Neural-network predictions for materials that may not exist:

Calculations on the (110) surface of Li2CdSnS4 (I-42m) (from the bulk band edges) with ML-DFT (r2SCAN) yield an E_vac − E_CBM of 4.22 eV.
With ML-r2SCAN+rVV10, we obtain for GeTiSe₄ (P2/m, #10) (remark: probably metallic, and in good metals electrons carry most of the heat) a minimum lattice thermal conductivity of 0.485 W m⁻¹ K⁻¹.
With ML-r2SCAN+rVV10, we obtain for cubic V₃Si(110) on hexagonal CdSe(10-10) a shortest distance across the interface of 2.48 Å.
With ML-DFT (r2SCAN), we obtain for SrCuSi₂As₃ (Pnma, #62) a cohesive energy per atom of 3.83 eV/atom.
Calculations on Ba2Pd5Ag5 (Pmmm) with ML-DFT (r2SCAN) yield a volume-normalised absorption cross-section of a small spherical particle in water over 700–1350 nm of 5.01 μm²/μm³.
With ML-r2SCAN+rVV10, we obtain for MnSb4Se7 (C2/m) a compressional wave velocity of 3.26 km s⁻¹.
Calculations on KNaGa₂Ti₄O₁₂ (P-1, #2) with ML-r2SCAN+SOC yield a valence-band spin-splitting energy of 0.00 meV.
Calculations on Ti₃Pd₂N (Cmmm, #65) with ML-DFT (r2SCAN) yield an energy width ΔE of the hyperbolic window of 0.000 eV.